Bi3La6As2Te in C2/m, monoclinic / ML-r²SCAN+rVV10 / G: 35 GPa
orthorhombic NH4H2PO4 / ML-r2SCAN meta-GGA / G: 13 GPa